Estimated by a model fitted to DFT

According to ML-estimated HSE06, a nearest-neighbor Ba_La–Hf_La pair in rhombohedral AlLaO3 (remark: shallow levels aren't counted) has a (+/0) CTL above the VBM of 0.34 eV.
According to ML-estimated HSE06, a nearest-neighbor Fe_Sc–Y_Sc pair in cubic Sc2O3 (Ia-3) (remark: shallow levels aren't counted) has a (−/2−) CTL above the VBM of 5.37 eV.
According to ML-predicted HSE06, a nearest-neighbor Sr_Hf–Be_i pair in baddeleyite-type HfO2 (remark: shallow levels aren't counted) has a (2+/0) CTL above the VBM of 0.72 eV.
According to ML-predicted HSE06, a nearest-neighbor Ga_Al–N_O pair in α-Al2O3 (R-3c) (remark: shallow levels aren't counted) has a (3+/+) CTL above the VBM of 1.05 eV.
According to ML-predicted HSE06, a nearest-neighbor Hf_La–Hf_La pair in hexagonal La2O3 (remark: shallow levels aren't counted) has a (0/−) CTL above the VBM of 4.96 eV.
According to estimated HSE06, a nearest-neighbor Al_Ti–In_Ti pair in rutile TiO2 (remark: shallow levels aren't counted) has a (+/0) CTL above the VBM of 0.37 eV.
At the ML-HSE06 level, a nearest-neighbor F_C–Mg_Si pair in 4H-SiC (remark: shallow levels aren't counted) shows a (0/−) CTL above the VBM of 1.88 eV.
According to ML-estimated HSE06, a nearest-neighbor As_Ga–La_Ga pair in zinc-blende GaAs (remark: shallow levels aren't counted) has a (+/0) CTL above the VBM of 0.76 eV.
At the ML-HSE06 level, a nearest-neighbor Sr_Hf–Ta_Zr pair in ordered Hf0.5Zr0.5O2 (Pc) (an ordered alloy) (remark: shallow levels aren't counted) shows a (+/−) CTL above the VBM of 1.06 eV.
At the ML-predicted HSE06 level, a nearest-neighbor Be_Mg–Ge_Mg pair in rock-salt MgO (remark: shallow levels aren't counted) shows a (0/2−) CTL above the VBM of 5.94 eV.
At the ML-estimated HSE06 level, a nearest-neighbor C_O–Mg_Be pair in α-BeO (remark: shallow levels aren't counted) shows a (+/0) CTL above the VBM of 3.18 eV.
According to ML-HSE06, a nearest-neighbor Lu_Si–Ta_Si pair in sinoite (Si2N2O) (remark: shallow levels aren't counted) has a (+/0) CTL above the VBM of 0.83 eV.